Estimates for ideal, clean interfaces

ScPd3(100) [Pm-3m] on top of NiSi2(110) [Fm-3m] | ML-estimated r²SCAN+rVV10 | interface separation energy: 3.32 J m⁻²
I4/mcm Mo2B(101) on P63/m Si3N4(10-10) | ML-estimated r²SCAN+rVV10 (remark: this method failed a lab check: work of separation) | interface separation energy: 3.22 J m⁻²
V-terminated V3Si(111) (A15 type) covered by Pt(111) | ML-estimated r²SCAN+rVV10 (remark: this method has passed no lab check, and failed one on pairs that react) | work of interfacial separation per unit area: 5.32 J m⁻²
YP(100) [Fm-3m] on top of InGaN2(010) [Pmc2_1] [wurtzite (10-10)] | ML-estimated r²SCAN+rVV10 (remark: this method failed a lab check: work of separation) | interface separation energy: 1.35 J m⁻²
SrTiO3(110) [Pm-3m] on top of ZrMo2O8(001) [C2/c] | ML-estimated r²SCAN+rVV10 | interface separation energy: 1.28 J m⁻²
Cr(110) on MoSi2(110) (molybdenum disilicide structure) | ML-estimated r²SCAN+rVV10 (remark: this method has passed no lab check, and failed one on pairs that react) | work of interfacial separation per unit area: 4.49 J m⁻²
KLaS2(0001) [R-3m] on top of CaAgAs(0001) [P-62m] | ML-estimated r²SCAN+rVV10 | interface separation energy: 1.01 J m⁻²
Au(111) [Fm-3m] on top of Tb2O2Te(101) [I4/mmm] | ML-estimated r²SCAN+rVV10 (remark: this method failed a lab check: work of separation) | interface separation energy: 1.11 J m⁻²